According to ML-r2SCAN+rVV10, R-3m Ti8C5(0001) on Fm-3m ThGe(100) (remark: this method failed a lab check) has a work of separation of 3.1 J/m². At the ML-r2SCAN+rVV10 level, a film of ZrSi2-type hafnium digermanide (010) on tetragonal Si3Ge(110) [diamond structure (100)] (remark: this method failed a lab check) shows a work of separation of 2.5 J/m². At the ML-r2SCAN+rVV10 level, a film of orthorhombic platinum tetrafluoride (010) on α-Mg3Sb2(0001) (remark: this method failed a lab check) shows a work of separation of 3.6 J/m². At the ML-r2SCAN+rVV10 level, a film of hexagonal Hf5Ge3(0001) on tin selenide (100) [Pnma], fit 2 (remark: this method failed a lab check) shows a work of separation of 2.3 J/m².